Values estimated by a neural network for materials that may not exist (not simulated directly)

La5Au (Cm) | ML-DFT-r2SCAN | DOS at E_F: 1.1 per eV per atom
TlV6Se8 (Pmm2, No. 25) | ML-DFT-r2SCAN | total magnetic moment per atom: 0.00 μ_B/atom
Mg3TiO5 (C2, No. 5) | ML-DFT-r2SCAN | reflectance R (hν < E_g): 0.10
cesium hexafluorovanadate(V) (P1, No. 1) | ML-DD-r2SCANH with spin-orbit coupling | DD-r²SCANH E_g(min. direct) − E_g(fundamental): 0.00 eV
Sn14AsRh (P4/mmm, No. 123) | ML-DFT-r2SCAN | cohesion energy: 3.3 eV atom⁻¹
LaTlSe2 (Cm) | ML-r2SCAN+rVV10 and r2SCAN | largest electromechanical coupling k_t²: 1.4 %
Ba3IO6 (R-3, No. 148) | ML-r2SCAN with spin–orbit coupling | valence-band spin-splitting strength α_v: 0.000 eV Å
Sr2Si (Pnma) | ML-DFT-r2SCAN | polaron-renormalised hole mass: 0.6 m₀
Ba2InPbF10 (Pnnm, No. 58) | ML-DFT-r2SCAN | bulk modulus (K): 57 GPa
CaSc2MgAu4 (R-3m, No. 166) | ML-DFT-r2SCAN | mean ε2 over 800–2500 nm (interband only, no Drude term): 40
olivine NaYGeO4 | ML-DFT-r2SCAN | DOS-weighted average phonon frequency ω_av: 351 cm-1
Ba4US6 (R-3c, No. 167) | ML-r2SCAN+rVV10 shifted to the HSE06 gap | refractive index n (λ = 589 nm): 2.3
CoNi9Al2 (P-1) | ML-DFT-r2SCAN | imaginary dielectric function ε_2 (interband only) at 0.5 eV: 89
Hf2TaTeC2 (R-3m, No. 166) | ML-DFT-r2SCAN | DOS at E_F: 0.27 per eV per atom
Gd3Nd5O12 (P1, No. 1) | ML-r2SCAN and HSE06 | highest shear-mode piezoelectric charge coefficient: 0.4 pC/N
CoOsSbO6 (Cmmm) | ML-r2SCAN+U | atomic volume: 11 Å^3/atom